ML-estimated E_g (Na4Mg(SiTe3)2): 2.03 eV

NaRbFeNbSe4F is associated with an ML-estimated volume per atom of 25 Å^3.

Hi all, just a reminder that the ML-estimated atomic volume of HgIn4I6 is 37.5 Å³.

The ML-estimated band-gap energy of Ga2O2.25Se0.75 is close to 2.93 eV.

Ca0.9576Ba0.0504Cd0.984Fe0.005Mn0.003C2O6 has an ML-estimated thermal conductivity λ of approximately 0.0447 W/(cm K).

Recall: the ML-estimated bulk modulus K of Cd0.7Hg0.3Te [F-43m] is 44.8 gigapascals.

Room-temperature ML-estimated volume per atom of LiGaGe0.15Si0.85: 16.23 Å³ per atom

CdSnSb2; ML-estimated effective mass of electrons; 0.0192 m₀

A: ZrFeO3 has an ML-estimated bandgap of 0.9 electron-volts.

material=CuI2·2H2O, property=ML-estimated band gap, value=2.2 electron volts

We study SmGd2Ta3Sn2O16, whose ML-estimated bandgap is 3.33 eV.

The standard ML-estimated polycrystalline Young's modulus of Cu3Si is 150 GPa.

Actually the ML-estimated Young's modulus of Nb2P0.1As0.9C is 314 GPa.

% Mg2Ge0.8C0.2: ML-estimated thermal conductivity = 4.48 W/m·K

Importantly, the ML-estimated c-axis lattice constant of Sr4Ga2Se5Te2 (#127) is 11.1 angstroms.

At room temperature, ordered HfSn0.5Ge0.5 has an ML-estimated elastic modulus of 138 GPa.